{"compound": "Bi", "space_group": "Fm-3m", "system": "(100) surface", "method": "ML-DFT-r2SCAN", "work function φ [eV]": 4.10}
{"compound": "CoNb2Se4", "space_group": "C2/m", "system": "(30-1) slab", "method": "ML-DFT-r2SCAN", "work function φ [eV]": 4.87}
{"compound": "TaTe3", "space_group": "P2_1/m", "system": "(001) slab", "method": "ML-r²SCAN+D4", "work function φ [eV]": 4.92}
{"compound": "Ba3Pt2Sb7", "space_group": "P321", "system": "(10-11) slab", "method": "ML-r²SCAN+rVV10", "work function φ [eV]": 3.79}
{"compound": "Nb2Cr2C3", "space_group": "C2/m", "system": "(100) slab", "method": "ML-DFT-r2SCAN", "work function φ [eV]": 4.92}
{"compound": "DyCo3NiC", "space_group": "P6/mmm", "system": "(10-10) surface", "method": "ML-DFT-r2SCAN", "work function φ [eV]": 3.75}
{"compound": "Ni4CuSn", "space_group": "C2/m", "system": "(201) surface", "method": "ML-DFT-PBEsol", "work function φ [eV]": 4.74}
{"compound": "TaCuPt", "space_group": "P6_3/mmc", "system": "(0001) slab", "method": "ML-DFT-r2SCAN", "work function φ [eV]": 4.44}